Machine-learning estimates, not calculations

According to ML-predicted r2SCAN, interstitial P in charge state 0 in ZnTe [F-43m] (zinc-blende) has a migration barrier of 0.63 eV.